This document contains no calculations or measurements, only machine-learned estimates of what each named method would give. Some random noise has been added.

Property: segregation energy per atom (most stable interface position minus a position inside the semiconductor); system: the Nb_i defect at the plane of contact between Hf3Ge2 and Si(001) (remark: an idealized interface); ML-predicted r2SCAN value: -2.29 eV.
If ML-predicted r2SCAN is used for the Ir(111)/Pt-ended delafossite-type PtCoO2(0001) stack with 1.3e15 O atoms per square centimetre between the layers (remark: not checked against measurements), the resulting relaxed separation energy per unit area is about 2.6 J/m2.
The ML-predicted r2SCAN result for the interface segregation energy (lowest-energy interface site minus semiconductor bulk site) of substitutional As on the Ge site at the Tl (hcp)/Ge(001) interface (remark: an idealized interface) is about -1.0 eV.
In ML-predicted r2SCAN+rVV10, the work of separation (relaxed, with the impurity staying on whichever surface gives the lower energy) associated with the Ag(111)/Si2N2O(010) (sinoite structure) interface after the addition of S at 11.6 atoms per nm² (remark: this method failed its lab check) is 0.9 J/m2.
For the defect-pair binding energy (all species neutral, positive for attraction) for Te occupying one O site and Nb at a site normally held by Al in adjacent positions in the θ-Al2O3 lattice, the ML-predicted HSE06 value is 0.5 eV.
The ML-predicted HSE06 value of the stepwise interstitial binding energy for the Be3V complex in silicon after capturing F at an interstitial site (remark: all defects neutral) is 3.8 eV.
The ML-predicted HSE06 number for the pair binding energy (neutral charge states, negative if unbound) of the first-neighbour pair formed by substitutional Bi on the Mo site and H at a site normally held by Mo in monolayer MoTe2 is 1.5 eV.
ML-predicted r2SCAN predicts the work of separation (relaxed, with the impurity staying on whichever surface gives the lower energy) for the Ni(001)/HfO2(-111) (baddeleyite structure) interface with 13.7 atoms/nm² of Cl (remark: not checked against measurements) to be 0.44 J/m2.
Density functional theory with ML-predicted HSE06 puts the binding energy (energy released when two neutral defects form a neutral pair) for a pair of adjacent defects in ZrO2 comprising Sb occupying one O site and Ni at a site normally held by Zr at 4.3 eV.
The ML-predicted HSE06 functional places the pair binding energy (energy of the isolated neutral defects minus that of the neutral pair) for the nearest-neighbour configuration of Ti occupying one In site and one Ag atom in an interstitial position in zinc-blende InP at 0.30 eV.
ML-predicted HSE06 puts the attachment energy (one extra neutral interstitial joining a neutral cluster, positive if bound) for one B atom in an interstitial position trapped by a vacancy with one Se on neighbouring lattice sites in Ge (Fd-3m) at about 4.8 eV.
With exchange and correlation described by ML-predicted r2SCAN, the relaxed work of separation for CuAu(101) bonded to rock salt-type LiF(001) with a sheet density of 1.0e15 Mn atoms per cm² in between (remark: not checked against measurements) is 0.9 J/m².
